Q: What does an ML model of a dielectric-dependent hybrid with spin–orbit coupling give for the interface of BaTi0.25Zr0.75O3 with LaLuO3, pseudomorphic on PrScO3(001) (remark: this method failed a lab check)?
A: The conduction band step from BaZr0.75Ti0.25O3 to LaLuO3 is 2.88 eV.

Task: estimate the ML model of a dielectric-dependent hybrid with spin–orbit coupling result for the interface of β-In0.5Al1.5O3 with β-Ga0.5Al1.5O3, pseudomorphic on β-Ga2O3(−201) (remark: this method failed a lab check).
Answer: conduction band step from β-Al1.5In0.5O3 to β-Al1.5Ga0.5O3 0.19 eV

Task: estimate the ML model of a dielectric-dependent hybrid with spin–orbit coupling result for the interface of LaScO3 with BiYO3, pseudomorphic on SrTiO3(001) (remark: this method failed a lab check).
Answer: conduction band step from LaScO3 to BiYO3 -1.59 eV

Q: What does an ML model of a dielectric-dependent hybrid with spin–orbit coupling give for La0.5Bi0.5InO3/Sr0.5Pb0.5HfO3 on Ba0.5Pb0.5HfO3(001) (remark: this method failed a lab check)?
A: The conduction band step from La0.5Bi0.5InO3 to Sr0.5Pb0.5HfO3 is 0.50 eV.

Q: What does an ML model of a dielectric-dependent hybrid with spin–orbit coupling give for KNb0.75Sb0.25O3/SrSnO3 on LaScO3(001) (remark: this method failed a lab check)?
A: The conduction band step from KNb0.75Sb0.25O3 to SrSnO3 is 0.69 eV.

Q: What does an ML model of a dielectric-dependent hybrid with spin–orbit coupling give for the interface of β-Ga1.75In0.25O3 with β-Ga1.5In0.5O3, pseudomorphic on β-Ga2O3(010) (remark: this method failed a lab check)?
A: The conduction band step from β-In0.25Ga1.75O3 to β-In0.5Ga1.5O3 is -0.27 eV.

Q: What does an ML model of a dielectric-dependent hybrid with spin–orbit coupling give for LaScO3/PbTiO3 on BiAl0.75Sc0.25O3(001) (remark: this method failed a lab check)?
A: The conduction band step from LaScO3 to PbTiO3 is -2.70 eV.

Q: What does an ML model of a dielectric-dependent hybrid with spin–orbit coupling give for the interface of Bi0.5Y0.5InO3 with PbSnO3, pseudomorphic on SrTiO3(001) (remark: this method failed a lab check)?
A: The conduction band step from Y0.5Bi0.5InO3 to PbSnO3 is -1.36 eV.

Task: estimate the ML model of a dielectric-dependent hybrid with spin–orbit coupling result for the interface of CaSnO3 with BiSc0.75Ga0.25O3, pseudomorphic on SrTiO3(001) (remark: this method failed a lab check).
Answer: conduction band step from CaSnO3 to BiGa0.25Sc0.75O3 0.06 eV

Task: estimate the ML model of a dielectric-dependent hybrid with spin–orbit coupling result for the interface of NaTaO3 with SrSnO3, pseudomorphic on AgTaO3(001) (remark: this method failed a lab check).
Answer: conduction band step from NaTaO3 to SrSnO3 -0.11 eV

Task: estimate the ML model of a dielectric-dependent hybrid with spin–orbit coupling result for the interface of β-Ga1.75In0.25O3 with β-In0.5Al0.5GaO3, pseudomorphic on β-In0.5Ga1.5O3(001) (remark: this method failed a lab check).
Answer: conduction band step from β-In0.25Ga1.75O3 to β-Al0.5In0.5GaO3 0.19 eV

Task: estimate the ML model of a dielectric-dependent hybrid with spin–orbit coupling result for the interface of PbTiO3 with LaSc0.75Al0.25O3, pseudomorphic on KTaO3(001) (remark: this method failed a lab check).
Answer: conduction band step from PbTiO3 to LaAl0.25Sc0.75O3 2.87 eV

Q: What does an ML model of a dielectric-dependent hybrid with spin–orbit coupling give for the interface of Pb0.5Ca0.5HfO3 with BaSnO3, pseudomorphic on BiLuO3(001) (remark: this method failed a lab check)?
A: The conduction band step from Ca0.5Pb0.5HfO3 to BaSnO3 is -2.80 eV.

Q: What does an ML model of a dielectric-dependent hybrid with spin–orbit coupling give for β-Al1.25In0.5Ga0.25O3/β-Ga2O3 on β-Al0.75Ga1.25O3(−201) (remark: this method failed a lab check)?
A: The conduction band step from β-Al1.25In0.5Ga0.25O3 to β-Ga2O3 is -0.55 eV.

Q: What does an ML model of a dielectric-dependent hybrid with spin–orbit coupling give for the interface of SrSn0.75Hf0.25O3 with PbHfO3, pseudomorphic on YSc0.25In0.75O3(001) (remark: this method failed a lab check)?
A: The conduction band step from SrHf0.25Sn0.75O3 to PbHfO3 is -0.60 eV.

Q: What does an ML model of a dielectric-dependent hybrid with spin–orbit coupling give for the interface of SrSn0.25Zr0.75O3 with BaGe0.5Zr0.5O3, pseudomorphic on PbHfO3(001) (remark: this method failed a lab check)?
A: The conduction band step from SrZr0.75Sn0.25O3 to BaZr0.5Ge0.5O3 is -0.07 eV.

Task: estimate the ML model of a dielectric-dependent hybrid with spin–orbit coupling result for the interface of SrTi0.25Zr0.75O3 with LaSc0.75Al0.25O3, pseudomorphic on BaSnO3(001) (remark: this method failed a lab check).
Answer: conduction band step from SrZr0.75Ti0.25O3 to LaAl0.25Sc0.75O3 1.62 eV

Q: What does an ML model of a dielectric-dependent hybrid with spin–orbit coupling give for the interface of β-Al1.25In0.25Ga0.5O3 with β-In0.5Al1.5O3, pseudomorphic on β-Al0.25Ga1.75O3(010) (remark: this method failed a lab check)?
A: The conduction band step from β-Al1.25In0.25Ga0.5O3 to β-Al1.5In0.5O3 is 0.04 eV.

Task: estimate the ML model of a dielectric-dependent hybrid with spin–orbit coupling result for the interface of Pb0.5Ba0.5HfO3 with SrHf0.25Zr0.75O3, pseudomorphic on PbSnO3(001) (remark: this method failed a lab check).
Answer: conduction band step from Ba0.5Pb0.5HfO3 to SrZr0.75Hf0.25O3 0.89 eV

Q: What does an ML model of a dielectric-dependent hybrid with spin–orbit coupling give for PbSnO3/PbTi0.5Ge0.5O3 on SrZrO3(001) (remark: this method failed a lab check)?
A: The conduction band step from PbSnO3 to PbTi0.5Ge0.5O3 is 0.26 eV.

Q: What does an ML model of a dielectric-dependent hybrid with spin–orbit coupling give for the interface of LaY0.75Al0.25O3 with LaY0.25Lu0.75O3, pseudomorphic on PrScO3(001) (remark: this method failed a lab check)?
A: The conduction band step from LaAl0.25Y0.75O3 to LaLu0.75Y0.25O3 is 0.09 eV.

Task: estimate the ML model of a dielectric-dependent hybrid with spin–orbit coupling result for the interface of β-Al0.25In0.5Ga1.25O3 with β-Ga1.75In0.25O3, pseudomorphic on β-Al2O3(001) (remark: this method failed a lab check).
Answer: conduction band step from β-Al0.25In0.5Ga1.25O3 to β-In0.25Ga1.75O3 0.08 eV

Q: What does an ML model of a dielectric-dependent hybrid with spin–orbit coupling give for the interface of β-Ga0.5Al1.5O3 with β-Al1.25In0.5Ga0.25O3, pseudomorphic on β-Al0.25Ga1.75O3(−201) (remark: this method failed a lab check)?
A: The conduction band step from β-Al1.5Ga0.5O3 to β-Al1.25In0.5Ga0.25O3 is -0.65 eV.

Task: estimate the ML model of a dielectric-dependent hybrid with spin–orbit coupling result for the interface of β-Al1.25In0.25Ga0.5O3 with β-Ga1.25Al0.75O3, pseudomorphic on β-In0.25Ga1.75O3(001) (remark: this method failed a lab check).
Answer: conduction band step from β-Al1.25In0.25Ga0.5O3 to β-Al0.75Ga1.25O3 -0.07 eV

Task: estimate the ML model of a dielectric-dependent hybrid with spin–orbit coupling result for the interface of β-Al0.25In0.25Ga1.5O3 with β-Ga0.5Al1.5O3, pseudomorphic on β-Al1.25In0.5Ga0.25O3(001) (remark: this method failed a lab check).
Answer: conduction band step from β-Al0.25In0.25Ga1.5O3 to β-Al1.5Ga0.5O3 1.22 eV

Task: estimate the ML model of a dielectric-dependent hybrid with spin–orbit coupling result for the interface of β-Ga1.25Al0.75O3 with β-Al1.25In0.25Ga0.5O3, pseudomorphic on β-Al1.25In0.25Ga0.5O3(−201) (remark: this method failed a lab check).
Answer: conduction band step from β-Al0.75Ga1.25O3 to β-Al1.25In0.25Ga0.5O3 0.18 eV

Q: What does an ML model of a dielectric-dependent hybrid with spin–orbit coupling give for NaTa0.25Nb0.75O3/AgTa0.25Sb0.75O3 on Ba0.5Pb0.5TiO3(001) (remark: this method failed a lab check)?
A: The conduction band step from NaTa0.25Nb0.75O3 to AgTa0.25Sb0.75O3 is -0.73 eV.

Task: estimate the ML model of a dielectric-dependent hybrid with spin–orbit coupling result for the interface of Ca0.5Sr0.5SnO3 with KNb0.5Ta0.5O3, pseudomorphic on YInO3(001) (remark: this method failed a lab check).
Answer: conduction band step from Sr0.5Ca0.5SnO3 to KTa0.5Nb0.5O3 -0.68 eV

Task: estimate the ML model of a dielectric-dependent hybrid with spin–orbit coupling result for the interface of β-In0.5Al1.5O3 with β-Ga1.75In0.25O3, pseudomorphic on β-AlIn0.5Ga0.5O3(−201) (remark: this method failed a lab check).
Answer: conduction band step from β-Al1.5In0.5O3 to β-In0.25Ga1.75O3 -1.04 eV

Task: estimate the ML model of a dielectric-dependent hybrid with spin–orbit coupling result for the interface of PbTiO3 with BiSc0.75Al0.25O3, pseudomorphic on NdScO3(001) (remark: this method failed a lab check).
Answer: conduction band step from PbTiO3 to BiAl0.25Sc0.75O3 0.75 eV

Q: What does an ML model of a dielectric-dependent hybrid with spin–orbit coupling give for BaZr0.75Ti0.25O3/KTa0.5Nb0.5O3 on La0.5Bi0.5Al0.5Sc0.5O3(001) (remark: this method failed a lab check)?
A: The conduction band step from BaZr0.75Ti0.25O3 to KTa0.5Nb0.5O3 is -0.95 eV.

Task: estimate the ML model of a dielectric-dependent hybrid with spin–orbit coupling result for the interface of β-Ga2O3 with β-Al1.25In0.5Ga0.25O3, pseudomorphic on β-Al0.75Ga1.25O3(010) (remark: this method failed a lab check).
Answer: conduction band step from β-Ga2O3 to β-Al1.25In0.5Ga0.25O3 0.34 eV